ML-r2SCAN+rVV10 gives a chalcopyrite-type BeSiP2(1 1 0) slab a surface energy of 1.39 J/m². ML-r2SCAN with HSE06 band edges predicts that Rh2Ge on top of BAs(110) (remark: this method failed a lab check) has an electron barrier of 1.45 eV. ML-r2SCAN+rVV10 predicts that an orthorhombic ytterbium(III) bromide(0 2 1) slab [Cmcm, No. 63] has a surface energy of 0.19 J/m². ML-r2SCAN+rVV10 gives the rhombohedral KNO3(11-20)/monoclinic AlGa3N4(010) [wurtzite (11-20)] interface (remark: this method failed a lab check) a work of separation of 0.61 J/m². ML-HSE06 + spin-orbit coupling gives In0.1875Ga0.8125As0.1875Sb0.8125/Al0.625In0.375As, pseudomorphic on InAs(001) (remark: this method failed a lab check) a hole barrier from the first layer into the second of 0.67 eV. ML-r2SCAN+rVV10 with HSE06 band edges gives cubic GaAs(110) on top of orthorhombic GdGaO3(100) (remark: 4f levels left out) a valence offset (film less substrate) of 3.81 eV. ML-r2SCAN predicts that crystalline CdLa deposited on Al2O3, with 4.5 O/nm² at the interface (remark: a learned potential made the glass) has a unrelaxed work of separation of 2.97 J/m². ML-r2SCAN gives tetragonal Li2BeICl3 [P-42c, No. 112] a bulk modulus of 17.8 GPa. ML-r2SCAN gives Sr in Pd at 550 K a free energy of segregation to grain boundaries of -1.09 eV. ML-r2SCAN+rVV10 gives aluminum-gallium-selenium-sulfur glass (29 at.% Al, 25 at.% Ga, 16 at.% Se and 30 at.% S) (remark: a learned potential made the glass) a formation energy of -0.83 eV/atom. ML-r2SCAN+rVV10 predicts that Al15Hf12.1Sc5.1Si4.4O63.3 glass (remark: a learned potential made the glass) has a Young's modulus of 136 GPa. ML-r2SCAN+rVV10 predicts that an orthorhombic LaCaAs2(0 0 1) slab [Cmcm, No. 63] has a surface energy of 0.79 J/m². ML-r2SCAN with hybrid band edges predicts that Lu0.7Ti0.3ON0.43/ML MoS2 (remark: a learned potential made the glass; this method failed a lab check) has an electron barrier of 2.25 eV. ML-HSE06 + spin-orbit coupling gives AlP0.1875As0.8125/InP, pseudomorphic on GaAs(001) (remark: this method failed a lab check) a hole barrier from the first layer into the second of -0.31 eV. ML-r2SCAN gives the (11-20) surface of In3Ge [P63/mmc] a work function of 4.02 eV. ML-r2SCAN+rVV10 gives Ge8H8NiO8 [P-1] a predicted band gap of 2.17 eV. ML-r2SCAN gives CsBC4N4 [I41/a] a bulk modulus of 13.3 GPa. ML-r2SCAN gives triclinic LiNd(SO4)2 [P-1, No. 2] (remark: 4f levels left out) a predicted band gap of 6.26 eV. ML-r2SCAN predicts that monoclinic BaRaCdWO6 [Cm, No. 8] has a mean electron effective mass of 2.06 electron masses. ML-r2SCAN+rVV10 gives the tetragonal Ni2B(101)/cubic Cs2SnCl6(100) interface (remark: this method failed a lab check) a work of separation of 0.34 J/m². ML-r2SCAN gives the manganese–silicon anti-site defect pair in monoclinic CuMnSi [C2/c, No. 15] (charge: 0) an energy to exchange two nearby atoms of 1.64 eV. ML-r2SCAN gives SiO2/HfO2 (amorphous, oxide dipole layer with Y/Be = 75/25) (remark: a learned potential made the glass; this method failed a lab check; the HfO2 is largely crystalline) a threshold shift of -0.304 V. ML-r2SCAN gives orthorhombic ordered Hg0.5Cd0.5S [Pna2_1, No. 33] a mean electron effective mass of 0.101 electron masses. ML-r2SCAN predicts that the (130) surface of Fe4O5 [Cmcm] has an ionization potential of 4.01 eV. ML-r2SCAN gives tetragonal La6Sc10Ga6Si5 [I4/mcm, No. 140] a formation energy of -0.71 eV per atom. ML-r2SCAN+rVV10 predicts that an AuAl2(111) contact to ML SnSe2 has a unrelaxed work of separation of 2.40 J/m². ML-r2SCAN with hybrid band edges gives Nb2Zr2O9/Ge (remark: a learned potential made the glass; this method failed a lab check) an electron barrier of 1.42 eV. ML-r2SCAN+rVV10 predicts that Si30.6Mg4.2O65.3 glass (remark: a learned potential made the glass) has a formation energy of -2.96 eV/atom. ML-r2SCAN predicts that an orthorhombic bismuth tungstate(1 1 0) slab [Pca2_1, No. 29] (from the bulk band edges) has an ionization potential of 6.33 eV. ML-HSE06 + spin-orbit coupling predicts that GaSb0.5As0.5/Al0.875Ga0.125As0.625Sb0.375, pseudomorphic on In0.625Ga0.375P(001) (remark: this method failed a lab check) has an electron barrier from the first layer into the second of 0.05 eV. ML-r2SCAN+rVV10 predicts that monoclinic KSiTeS [Cm, No. 8] (remark: without LO-TO splitting) has a highest zone-center phonon frequency of 604 cm⁻¹. ML-HSE06 gives BaGaH5 [P21] an electronic permittivity of 3.65.